Rough figures, taken from calculations and perturbed at random.

In this work, the ΔE_c (second layer relative to the first layer) for the AlGaAs (Al fraction 0.8125)/AlAsP (P fraction 0.5625) heterojunction, strained to GaAs (110) at the approximate HSE06+SOC level is -0.38 eV.
The approximate HSE06+SOC value of the ΔE_c (second layer relative to the first layer) for the InPSb (Sb fraction 0.375)/CdSe heterojunction, strained to InP0.4375Sb0.5625 (110) (remark: this method failed a lab check: barrier for electrons) is -0.05 eV.
The approximate HSE06+SOC data give the ΔE_c (second layer relative to the first layer) for the InAlP (In fraction 0.0625)/AlAsP (P fraction 0.5625) heterojunction, strained to GaP (110) as -0.1 eV.
With exchange and correlation described by approximate dielectric-dependent hybrid+SOC, the ΔE_c (second layer relative to the first layer) for the PbHfO3/Sr0.5Ca0.5HfO3 heterojunction, strained to PbHfO3 (001) (remark: this method failed a lab check: barrier for electrons) is about 1.86 eV.
According to approximate dielectric-dependent hybrid+SOC, the ΔE_c (second layer relative to the first layer) for the BaSnO3/SrHfO3 heterojunction, strained to BaSnO3 (001) (remark: this method failed a lab check: barrier for electrons) equals 3.15 eV.
In the case of the In0.125Al0.1875Ga0.6875As0.1875Sb0.8125/GaSb heterojunction, strained to GaSb (001), the ΔE_c (second layer relative to the first layer) from approximate HSE06+SOC is about 0.18 eV.
With the approximate HSE06+SOC functional, the ΔE_c (second layer relative to the first layer) for the Cd0.875Mg0.125S0.9375Te0.0625/Zn0.6875Mg0.3125Se0.5625Te0.4375 heterojunction, strained to Hg0.4375Cd0.5625S (001) works out to about 1.1 eV.
Applied to MgS/ZnSe0.8125Te0.1875 on GaAs(001), approximate HSE06+SOC gives the ΔE_c (second layer relative to the first layer) as about -0.54 eV.
Note that the approximate HSE06+SOC ΔE_c (second layer relative to the first layer) for the In0.875Al0.0625Ga0.0625Sb/In0.5625Al0.3125Ga0.125Sb heterojunction, strained to In0.9375Ga0.0625Sb (001) is 0.34 eV.
Evaluating the ΔE_c (second layer relative to the first layer) for the InAlN (In fraction 0.3125)/InAlN (In fraction 0.125) heterojunction, strained to GaN (0001) with approximate HSE06+SOC gives 0.69 eV.
Within the approximate HSE06+SOC approximation, the ΔE_c (second layer relative to the first layer) for the SiGe (Ge fraction 0.53125)/Ge heterojunction, strained to Ge (110) takes the value about 0.0 eV.
The short answer is that the approximate HSE06+SOC ΔE_c (second layer relative to the first layer) for the In0.5Al0.4375Ga0.0625As/InP heterojunction, strained to InP (001) is -0.03 eV.
